These calculated values have been blurred a little, so none is exact

approximate HSE predicts that La on Hf's site next to Y on Hf's site in HfO2 (space group Pca21) has a pair binding energy for (La$_{\mathrm{Hf}}$-Y$_{\mathrm{Hf}}$)$^{0}$ formed from La$_{\mathrm{Hf}}^{0}$ + Y$_{\mathrm{Hf}}^{0}$ (isolated defects minus complex) of 0.65 eV.

approximate HSE gives a defect pair of Si-site Al and a missing C atom in zinc-blende carborundum a pair binding energy for (Al$_{\mathrm{Si}}$-v$_{\mathrm{C}}$)$^{1+}$ formed from Al$_{\mathrm{Si}}^{1-}$ + v$_{\mathrm{C}}^{2+}$ (isolated defects minus complex) of 1.89 eV.